Properties predicted by machine learning for possibly hypothetical materials:

Calculations on the (001) surface of Y4Ni7Ir (I41/amd) with ML-r2SCAN+rVV10 yield a work function Φ of 3.37 eV.